Estimated by a model fitted to DFT

With ML-DFT-HSE06, we obtain for a Nb–Mn defect pair (Nb_{Al}–Mnᵢ) in AlN a binding energy (positive if they attract) (Nb_Al(-1) + Mn_i(-1) → Nb_Al–Mn_i(-2)) of 1.49 eV.